Machine-learning estimates, not calculations

surrogate r2SCAN+rVV10 run on K(110)–α-MoB-structured MoB(110) interface (remark: this method has passed no lab check, and failed one on pairs that react) finished: ideal work of separation (W_sep) = 1.24 J m-2
surrogate r2SCAN+rVV10 run on Fd-3m HfMo2(100) on top of P6_3mc ZnO(10-10) (remark: this method failed a lab check: work of separation) finished: separation work = 2.94 J m-2
surrogate r2SCAN+rVV10 run on Ti(0001) on KBr(001) (rock salt structure) (remark: this method failed a lab check: a work of adhesion's change between two substrates) finished: ideal work of separation (W_sep) = 0.59 J m-2
surrogate r2SCAN+rVV10 run on P-3m1 MgCl2(0001) on top of Fm-3m PrN(100) finished: separation work = 0.25 J m-2